According to ML-r2SCAN with HSE06 band edges, the N_O defect in benitoite-type KMgP3O9 (remark: further charges may be stable) has a transition level ε(+1/0) measured from the VBM of 0.16 eV.
According to ML-r2SCAN+rVV10 with HSE06 band edges, In on Ga's site in Sr2GaInS5 (Cmc21) (remark: further charges may be stable) has a transition level ε(+1/0) measured from the VBM of 0.29 eV.